Machine-learning estimates, not calculations

P63/mcm Ti5Si3(0001) on R-3m Cs2O(0001)
functional: ML-estimated r2SCAN+rVV10
remark: this method failed a lab check: work of separation
work of separation: 1.6 J m-2

I4/mcm BaTe2(112) on Fmmm Cs2P3(001)
functional: ML-estimated r2SCAN+rVV10
work of separation: 0.3 J m-2

cubic SrTiO3(110) on an orthorhombic LiC(101) substrate
functional: ML-estimated r2SCAN+rVV10
work of separation: 0.7 J m-2

P63/mcm Zr5Al3C(0001) on P-3m1 Ta2C(0001)
functional: ML-estimated r2SCAN+rVV10
work of separation: 4.5 J m-2

tetragonal MoSi2(001) on a cubic Li3Sb(100) substrate
functional: ML-estimated r2SCAN+rVV10
remark: this method failed a lab check: work of separation
work of separation: 1.6 J m-2

Al(111) on a Ta-terminated Ta2N(0001) substrate
functional: ML-estimated r2SCAN+rVV10
remark: this method has passed no lab check, and failed one on pairs that react
work of separation: 4.3 J m-2

Pm-3m NbIr3(110) on P63/mmc Cr2AlC(0001)
functional: ML-estimated r2SCAN+rVV10
work of separation: 5.5 J m-2

orthorhombic ZrTe5(021) on a cubic Ca3SnO(110) substrate
functional: ML-estimated r2SCAN+rVV10
remark: this method failed a lab check: work of separation
work of separation: 1.2 J m-2